Neural-network predictions for materials that may not exist.

Task: estimate the ML-DFT-r2SCAN result for amorphous Si0.42Al0.38Y0.2O1.18N0.35 (remark: a learned potential made the glass).
Answer: formation energy -2.70 eV/atom

Q: What does ML-r²SCAN+D3 give for amorphous Si5Sb17Te78 (at.%) (remark: a learned potential made the glass)?
A: The formation energy is 0.06 eV/atom.

Task: estimate the ML-DFT-r2SCAN result for amorphous SiO2–La2O3 (98 mol% SiO2, 2 mol% La2O3) (remark: a learned potential made the glass).
Answer: formation energy -2.95 eV/atom

Task: estimate the ML-r²SCAN+D3 result for amorphous Si8As39Se20S33 (at.%) (remark: a learned potential made the glass).
Answer: formation energy -0.15 eV/atom

Task: estimate the ML-DFT-r2SCAN result for amorphous Si0.87Sr0.13O1.55N0.21 (remark: a learned potential made the glass).
Answer: formation energy -2.70 eV/atom

Task: estimate the ML-r²SCAN+D3 result for amorphous Ga31Te17Se52 (at.%) (remark: a learned potential made the glass).
Answer: formation energy -0.39 eV/atom

Q: What does ML-r²SCAN+D3 give for amorphous Ga26As36Se38 (at.%) (remark: a learned potential made the glass)?
A: The formation energy is -0.30 eV/atom.

Q: What does ML-r²SCAN+D3 give for amorphous Si15Sb12Te16Se57 (at.%) (remark: a learned potential made the glass)?
A: The formation energy is -0.20 eV/atom.

Q: What does ML-r²SCAN+D3 give for amorphous Ge9Si11As26S54 (at.%) (remark: a learned potential made the glass)?
A: The formation energy is -0.28 eV/atom.

Q: What does ML-r²SCAN+D3 give for amorphous Ga12As23S65 (at.%) (remark: a learned potential made the glass)?
A: The formation energy is -0.20 eV/atom.

Task: estimate the ML-DFT-r2SCAN result for amorphous Ga0.56Ta0.44O1.58N0.24 (remark: a learned potential made the glass).
Answer: formation energy -2.38 eV/atom

Task: estimate the ML-r²SCAN+D3 result for amorphous Al5Ge52Sb6Te12Se25 (at.%) (remark: a learned potential made the glass).
Answer: formation energy -0.08 eV/atom